Properties predicted by machine learning (not first-principles results).

ML-r2SCAN run on LiSr3IrO6 (C2/c), Li and Sr on each other's sites, charge: 0 finished: E_f (close antisite pair) = 1.8 eV
ML-r2SCAN run on Zn2Si5O12 (P1), single Zn ↔ O site swap, charge: 0 finished: E_f (close antisite pair) = 6.6 eV
ML-r2SCAN run on ZnPdY (P-62m), single Zn ↔ Pd site swap, charge: 0 finished: E_f (close antisite pair) = 0.7 eV
ML-r2SCAN run on VTaLaSrO6 (Pc), single La ↔ Ta site swap, charge: 0 finished: E_f (close antisite pair) = 4.1 eV